About these data: all values are estimated by a machine-learned model of the named method and are neither calculated nor measured. Some random noise has been added.

For the Sr(111)/Al-ended Ti<sub>2</sub>AlC(0001) interface with an amount of F equivalent to 0.86 ML (remark: not checked against measurements), the relaxed work of adhesion expected from ML-estimated r²SCAN is 1.2 J/m^2.
Evaluating the interfacial segregation energy (energy at the preferred interface site, taking the semiconductor interior as zero) for the C-on-Ge substitution at the interface between Ir and Ge(001) (remark: an idealized interface) with ML-estimated r²SCAN gives about -0.4 eV.
If you need the Eb (energy cost of separating the pair) for neutral pair from neutral constituents for a Fe–Ga defect pair (Fe_Sr–Ga_Sr) in antiferrodistortive strontium titanium oxide, ML-estimated HSE06 gives about 0.6 eV.
If ML-estimated HSE06 is used for a substitutional C impurity at the N site adjacent to a substitutional Ni impurity at the B site (C$_{N}$–Ni$_{B}$) in c-boron nitride, the resulting E$_{b}$ (neutral pair from neutral constituents, isolated defects minus complex) is 1.3 eV.
For substitutional Zn at the boundary between Si(001) and a film of a-Ta<sub>0.9</sub>Nb<sub>0.1</sub>O<sub>2.5</sub> (remark: an idealized interface; a learned potential made the glass), ML-estimated r²SCAN gives the segregation energy (energy change on moving the dopant from inside the semiconductor to its most stable interface site) as -0.1 eV.
